Approximate values from a learned model for possibly hypothetical materials (not calculations):

We ran ML-r2SCAN+rVV10 on rhombohedral HISeTh (R3m) (300 K) and found that its phonon thermal conductivity parallel to c is 1.56 W/(m K). We ran ML-r2SCAN on monoclinic Ho2O6OsTl (P2_1/c) (300 K) and found that its phonon thermal conductivity parallel to c is 1.64 W/(m K). We ran ML-r2SCAN on trigonal B2CdFKMg2O6 (P-31c) (300 K) and found that its phonon thermal conductivity parallel to c is 1.86 W/(m K). When LiSr2SiO4F (P21/m) (at 300 K) is calculated with ML-r2SCAN, the phonon thermal conductivity parallel to c is 1.34 W/(m K). When trigonal InO6SbTi (P-31c) (300 K) is calculated with ML-r2SCAN, the phonon thermal conductivity parallel to c is 8.4 W/(m K). When monoclinic Ge2O6Ti (C2/c) (300 K) is calculated with ML-r2SCAN, the phonon thermal conductivity parallel to c is 4.6 W/(m K). We ran ML-r2SCAN on monoclinic Ca3F20Na2Sr3Tl2 (P2_1) (300 K) and found that its phonon thermal conductivity parallel to c is 1.01 W/(m K). We ran ML-r2SCAN on Sr2GdNbS6 (P21/c) (at 300 K) and found that its phonon thermal conductivity parallel to c is 1.32 W/(m K). We ran ML-r2SCAN on Sc2MnZrS6 (P21/c) (at 300 K) and found that its phonon thermal conductivity parallel to c is 1.78 W/(m K). We ran ML-r2SCAN+rVV10 on triclinic Al4Br10Se8Sr6Zn (P-1) (300 K) and found that its phonon thermal conductivity parallel to c is 0.44 W/(m K). We ran ML-r2SCAN on CsSb(PO4)2 (R-3) (at 300 K) and found that its phonon thermal conductivity parallel to c is 0.96 W/(m K). We ran ML-r2SCAN on Mg2OS (I-42d) (at 300 K) and found that its phonon thermal conductivity parallel to c is 18.4 W/(m K). We ran ML-r2SCAN+rVV10 on Mg2Al2Se4S (P-3m1) (at 300 K) and found that its phonon thermal conductivity parallel to c is 1.06 W/(m K). When rhombohedral calcium orthogermanate (Ca2GeO4) (R-3) (300 K) is calculated with ML-r2SCAN, the phonon thermal conductivity parallel to c is 4.4 W/(m K). We ran ML-r2SCAN+U+rVV10 on rhombohedral manganese dibromide (MnBr2) (R-3m) (300 K) and found that its phonon thermal conductivity parallel to c is 0.78 W/(m K). We ran ML-r2SCAN on monoclinic In2MnS2Te2 (Cm) (300 K) and found that its phonon thermal conductivity parallel to c is 3.38 W/(m K).